A fitted model's guesses for real and hypothetical materials (not calculations)

With an ML model of a dielectric-dependent hybrid with spin–orbit coupling, we obtain for a LaGaO3/PbZrO3 heterostructure, coherently strained to (001)-oriented NdScO3 (remark: this method failed a lab check) an electron barrier from the first layer into the second of -1.25 eV.

Calculations on the Ba–B antisite pair in rhombohedral Ba7ZrB6O18 (R-3, No. 148) (charge: 0) with ML-DFT-r2SCAN yield an energy to exchange two nearby atoms of 3.92 eV.

With ML-r²SCAN+rVV10, we obtain for the (10-10) surface of trigonal ordered GaSb0.125As0.875 (P3m1, No. 156) a surface energy of 0.75 J/m².

Calculations on N on Se's site in MgAl2Se4 (R-3m) (in the growth that favours it most) with ML-r²SCAN+rVV10 with HSE06 band edges (remark: further charges may be stable) yield a formation energy with Fermi level in mid gap of 1.47 eV.

Calculations on rhombohedral PtRh8Y3 (R-3m, No. 166) with ML-DFT-r2SCAN yield a predicted band gap of 0.00 eV.

With ML-r²SCAN+rVV10, we obtain for two-layer Al2Si2S5(SH)4 (remark: this method failed a lab check) a work of separation of 0.232 J/m².

With ML-r²SCAN with HSE06 band edges, we obtain for the ZnO(10-10)/YIr2 interface (remark: this method failed a lab check) an electron barrier of -0.16 eV.

Calculations on Zr6InSb2 (P-62m) with ML-DFT-r2SCAN yield an energy of formation of -0.62 eV per atom.

With ML-DFT-r2SCAN, we obtain for La16Mn8Si3Ge21Pd32 (Cmmm) an energy of formation of -0.85 eV per atom.

With ML-DFT-r2SCAN, we obtain for the (001) surface of monoclinic ordered Sc2Se0.5Te2.5 (C2/m, No. 12) (from the bulk band edges) an ionization potential of 5.48 eV.

With ML-r²SCAN+rVV10, we obtain for Sc5C2Br9 (P21/c) a mean electron mass of 8.1 electron masses.

With ML-DFT-r2SCAN, we obtain for tetragonal Ba2Li6Si15Pd25 (P-4m2, No. 115) an energy of formation of -0.67 eV per atom.

Calculations on Zr vacancy in ZrV2O7 (Pa-3) with ML-r²SCAN with HSE06 band edges (remark: further charges may be stable) yield a transition level above valence band (0/-1) of 1.67 eV.

With ML-r²SCAN with hybrid band edges, we obtain for a-In2Sn2O7 on top of GaN (remark: a learned potential made the glass; this method failed a lab check) an electron barrier of -1.35 eV.

Calculations on a tetragonal CuGaSe2(103)/cubic RuTe2(100) heterostructure with ML-r²SCAN+rVV10 with HSE06 band edges yield a valence offset (film less substrate) of 0.40 eV.

With ML-DFT-r2SCAN, we obtain for ZrNb2Pd9 (P4/mmm) a plasma frequency of 3.10 eV.

With ML-DFT-HSE06, we obtain for a Mg_Ga center in monoclinic Ga2Sr3P4 (C2/c, No. 15) (remark: further charges may be stable) a transition level above valence band (0/-1) of 0.02 eV.

Calculations on stannite-type MnCu2GeTe4 with ML-r²SCAN and r²SCAN+rVV10 yield a static permittivity of 14.8.

Calculations on the InGaAs2(001)/Ni4B3 interface with ML-DFT-r2SCAN yield an interface energy of 1.30 J/m².

Calculations on the CdS(10-10)/ScAg interface with ML-r²SCAN with HSE06 band edges (remark: this method failed a lab check) yield an electron barrier of -0.04 eV.

With ML-DFT-HSE06, we obtain for a Mg_La center in orthorhombic lanthanum(III) fluoride (Pnma, No. 62) (remark: further charges may be stable) a transition level above valence band (0/-1) of 1.51 eV.

Calculations on monoclinic Mn4Sr7O15 (Pm, No. 6) with ML-DFT-HSE06 yield an electronic permittivity of 4.43.

With ML-r²SCAN+rVV10, we obtain for monoclinic C12H11Br5Se (P21, No. 4) a hole mass of 6.1 m_e.

Calculations on LaGaZn2 (R-3m) with ML-DFT-r2SCAN yield a resistivity at 300 K of 43.7 μΩ cm.